Estimated by a model fitted to DFT

Within ML-estimated r²SCAN+rVV10, P-6m2 WN(10-10) on Pa-3 CuS2(110) is found to have a work per unit area to separate the interface into two free surfaces of 0.54 J m⁻².
P-3m1 SrZn2As2(10-11) on I4/mmm La2O2Te(102) was studied in ML-estimated r²SCAN+rVV10, where its work per unit area to separate the interface into two free surfaces equals 0.59 J m⁻².
Within ML-estimated r²SCAN+rVV10, Si (110)/BaB2Se6 (001) is found to have a work per unit area to separate the interface into two free surfaces of 0.96 J m⁻².
Within ML-estimated r²SCAN+rVV10, Be (0001)/TiIr3 (110) is found to have a work per unit area to separate the interface into two free surfaces of 5.21 J m⁻².
Cmcm ZrSi(001) on P63/mmc WSe2(0001) was studied in ML-estimated r²SCAN+rVV10 (remark: this method failed a lab check: work of separation), where its work per unit area to separate the interface into two free surfaces equals 0.63 J m⁻².
Within ML-estimated r²SCAN+rVV10, AcOCl (001)/SrMg2N2 (0001) is found to have a work per unit area to separate the interface into two free surfaces of 0.22 J m⁻².
LiGa (111)/NbPd3 (112) was studied in ML-estimated r²SCAN+rVV10, where its work per unit area to separate the interface into two free surfaces equals 1.98 J m⁻².
Within ML-estimated r²SCAN+rVV10, TaSe3 (10-1)/FeNi (001) is found to have a work per unit area to separate the interface into two free surfaces of 1.48 J m⁻².
Within ML-estimated r²SCAN+rVV10, YZn (110)/RuSb2 (010) (remark: this method failed a lab check: work of separation) is found to have a work per unit area to separate the interface into two free surfaces of 2.13 J m⁻².
a Cu3Au (111) coating on Al-terminated AlB2 (0001) was studied in ML-estimated r²SCAN+rVV10 (remark: this method has passed no lab check, and failed one on pairs that react), where its reversible work per unit area to separate the interface into two free surfaces equals 3.09 J m⁻².
Cc Ga2Se3(010) on Fm-3m Xe(111) was studied in ML-estimated r²SCAN+rVV10, where its work per unit area to separate the interface into two free surfaces equals 0.18 J m⁻².
Within ML-estimated r²SCAN+rVV10, Y2C (10-14)/tetragonal HfO2 (001) (remark: this method failed a lab check: work of separation) is found to have a work per unit area to separate the interface into two free surfaces of 1.96 J m⁻².
Within ML-estimated r²SCAN+rVV10, a RuAl (110) coating on Y-terminated YB2 (0001) (remark: this method has passed no lab check, and failed one on pairs that react) is found to have a reversible work per unit area to separate the interface into two free surfaces of 3.43 J m⁻².
Within ML-estimated r²SCAN+rVV10, Ru (0001)/Cu6Sn5 (100) is found to have a work per unit area to separate the interface into two free surfaces of 3.29 J m⁻².
a V (110) coating on ScB2 (10−11) was studied in ML-estimated r²SCAN+rVV10 (remark: this method has passed no lab check, and failed one on pairs that react), where its reversible work per unit area to separate the interface into two free surfaces equals 4.02 J m⁻².
hexagonal Co (0001)/YB12 (111) was studied in ML-estimated r²SCAN+rVV10, where its work per unit area to separate the interface into two free surfaces equals 5.49 J m⁻².
IrGe (011)/CoF2 (101) was studied in ML-estimated r²SCAN+rVV10 (remark: this method failed a lab check: work of separation), where its work per unit area to separate the interface into two free surfaces equals 0.81 J m⁻².
Within ML-estimated r²SCAN+rVV10, an Au (111) coating on GaPO4 (01−12) (remark: this method failed a lab check: a work of adhesion's change between two substrates) is found to have a reversible work per unit area to separate the interface into two free surfaces of 0.36 J m⁻².
Within ML-estimated r²SCAN+rVV10, Rb2Te (110)/Bi2O2Se (103) is found to have a work per unit area to separate the interface into two free surfaces of 0.54 J m⁻².
ScGe2 (010)/YB12 (110) was studied in ML-estimated r²SCAN+rVV10, where its work per unit area to separate the interface into two free surfaces equals 2.75 J m⁻².
Within ML-estimated r²SCAN+rVV10, PtTe (0001)/Nb5N6 (0001) is found to have a work per unit area to separate the interface into two free surfaces of 1.66 J m⁻².
Pm-3m HfRu(111) on R-3m TlBiS2(0001) was studied in ML-estimated r²SCAN+rVV10 (remark: this method failed a lab check: work of separation), where its work per unit area to separate the interface into two free surfaces equals 1.62 J m⁻².
CoGe2 (110)/HoMg (110) was studied in ML-estimated r²SCAN+rVV10, where its work per unit area to separate the interface into two free surfaces equals 2.98 J m⁻².
Within ML-estimated r²SCAN+rVV10, Cu3Au (100)/Ba3SnO (110) is found to have a work per unit area to separate the interface into two free surfaces of 1.29 J m⁻².
Fm-3m DyH2(110) on P63mc ZnO(11-20) was studied in ML-estimated r²SCAN+rVV10 (remark: this method failed a lab check: work of separation), where its work per unit area to separate the interface into two free surfaces equals 1.9 J m⁻².
Sn (100)/TiGe2 (111) was studied in ML-estimated r²SCAN+rVV10, where its work per unit area to separate the interface into two free surfaces equals 1.11 J m⁻².
Within ML-estimated r²SCAN+rVV10, NiSi2 (110)/NdCd (111) is found to have a work per unit area to separate the interface into two free surfaces of 2.42 J m⁻².
Ag3Sn (001)/Ba2PCl (10-14) was studied in ML-estimated r²SCAN+rVV10 (remark: this method failed a lab check: work of separation), where its work per unit area to separate the interface into two free surfaces equals 1.02 J m⁻².
Within ML-estimated r²SCAN+rVV10, a Pd (111) coating on corundum-type In2O3 (0001) (remark: this method failed a lab check: a work of adhesion's change between two substrates) is found to have a reversible work per unit area to separate the interface into two free surfaces of 1.44 J m⁻².
Within ML-estimated r²SCAN+rVV10, I41/amd Mo2N(001) on Pm-3m ZrRu(110) is found to have a work per unit area to separate the interface into two free surfaces of 3.69 J m⁻².
Within ML-estimated r²SCAN+rVV10, LaMg2 (100)/ZrN (100) is found to have a work per unit area to separate the interface into two free surfaces of 1.8 J m⁻².
Mo3Ge (111)/NiTe2 (0001) was studied in ML-estimated r²SCAN+rVV10, where its work per unit area to separate the interface into two free surfaces equals 2.77 J m⁻².